Neural-network predictions for real and hypothetical materials (not simulated directly)

ML-r²SCAN shifted to the HSE06 gap predicts that LuAgOS (P31m) has an α_direct at λ = 589 nm of 0.0 per μm.
ML-r²SCAN shifted to the HSE06 gap gives monoclinic KPbF5 (C2/c) an α_direct at λ = 589 nm of 0.0 per μm.
ML-r²SCAN shifted to the HSE06 gap gives orthorhombic Ag2Hg2S3O12 (Cmm2) an α_direct at λ = 589 nm of 0.0 per μm.
ML-r²SCAN shifted to the HSE06 gap gives La2MnSrAs2O2 (P-4m2) an α_direct at λ = 589 nm of 2.9 per μm.